Predictions of a model fitted to DFT for materials that may not exist (not first-principles results)

We ran ML-HSE06 + spin-orbit coupling on the AlxGa1−xP (x = 0.25)/GaN heterojunction grown on GaAs(110) (remark: this method failed a lab check) and found that its ΔE_c (GaN relative to Al0.25Ga0.75P) is -0.10 eV.

We ran ML-HSE06 + spin-orbit coupling on the Si1−xGex (x = 0.8125)/GaAs0.0625P0.8125Sb0.125 heterojunction grown on In(110) (remark: this method failed a lab check) and found that its ΔE_c (GaAs0.0625P0.8125Sb0.125 relative to Si0.1875Ge0.8125) is 0.28 eV.

When the GaP1−xSbx (x = 0.625)/AlAs1−xPx (x = 0.9375) heterojunction grown on GaAs(001) is calculated with ML-HSE06 + spin-orbit coupling (remark: this method failed a lab check), the ΔE_c (AlAs0.0625P0.9375 relative to GaP0.375Sb0.625) is -0.58 eV.

We ran ML-HSE06 + spin-orbit coupling on the InxGa1−xAs (x = 0.4375)/AlP heterojunction grown on Ge(110) (remark: this method failed a lab check) and found that its ΔE_c (AlP relative to In0.4375Ga0.5625As) is 0.10 eV.

When the AlP/In0.25Al0.1875Ga0.5625As heterojunction grown on InP(001) is calculated with ML-HSE06 + spin-orbit coupling (remark: this method failed a lab check), the ΔE_c (In0.25Al0.1875Ga0.5625As relative to AlP) is 0.05 eV.

We ran ML-HSE06 + spin-orbit coupling on Cd0.3125Mg0.6875Te/Hg0.375Mg0.625S0.4375Te0.5625 on InSb(110) (remark: this method failed a lab check) and found that its ΔE_c (Hg0.375Mg0.625S0.4375Te0.5625 relative to Cd0.3125Mg0.6875Te) is -1.12 eV.

When the InxAl1−xAs (x = 0.625)/InxAl1−xP (x = 0.375) heterojunction grown on Si0.125Ge0.875(110) is calculated with ML-HSE06 + spin-orbit coupling (remark: this method failed a lab check), the ΔE_c (In0.375Al0.625P relative to In0.625Al0.375As) is 0.22 eV.

We ran ML-HSE06 + spin-orbit coupling on Al0.375Ga0.625As/In0.1875Al0.75Ga0.0625As0.8125Sb0.1875 on GaSb(001) (remark: this method failed a lab check) and found that its ΔE_c (In0.1875Al0.75Ga0.0625As0.8125Sb0.1875 relative to Al0.375Ga0.625As) is 0.43 eV.

We ran ML-HSE06 + spin-orbit coupling on Zn0.25Cd0.75S0.5Se0.5/In0.25Al0.75As0.5625Sb0.4375 on AlAs0.5Sb0.5(110) (remark: this method failed a lab check) and found that its ΔE_c (In0.25Al0.75As0.5625Sb0.4375 relative to Zn0.25Cd0.75S0.5Se0.5) is 0.95 eV.

When the MgS1−xSex (x = 0.875)/InxAl1−xSb (x = 0.4375) heterojunction grown on InAs(001) is calculated with ML-HSE06 + spin-orbit coupling (remark: this method failed a lab check), the ΔE_c (In0.4375Al0.5625Sb relative to MgS0.125Se0.875) is 0.16 eV.

We ran ML-HSE06 + spin-orbit coupling on the InSb/In0.8125Ga0.1875As0.3125Sb0.6875 heterojunction grown on InSb(110) (remark: this method failed a lab check) and found that its ΔE_c (In0.8125Ga0.1875As0.3125Sb0.6875 relative to InSb) is -0.52 eV.

When the Al0.5625Ga0.4375As0.0625Sb0.9375/In0.8125Ga0.1875As0.625P0.375 heterojunction grown on GaSb(001) is calculated with ML-HSE06 + spin-orbit coupling (remark: this method failed a lab check), the ΔE_c (In0.8125Ga0.1875As0.625P0.375 relative to Al0.5625Ga0.4375As0.0625Sb0.9375) is -1.15 eV.